Estimates, from a fitted model

Columns: ML-estimated highest phonon frequency [cm⁻¹]; ML-estimated elastic modulus E [GPa]; ML-estimated Debye temperature θ_D [K]
Os₀.₉₆Mo₀.₀₄Ge 308 196 280
Sr2CdSO6 1066 94 360
NH₄FO₄ 3699 18.6 290
YAg₃As₂Se₆ 230 51 200
Cu₃Pd₀.₉₈₉N₀.₉₅O₀.₀₅ 543 155 320
Mg₃(NTe₄)₂(TeH)₅·2H₂O (P1, #1) 1772 23.5 170
Cs2As2ZnH6O8 2318 29.3 230
KCuZnSe₂ 244 44.4 220
GeBi₂ (Pa3̄, #205) 155 44.0 150
Li2PtCa4N4 755 118 420
Pr3Ca0.1Ba0.9Bi5 147 62 160
Hf₆Au₇In₁₆ 178 105 200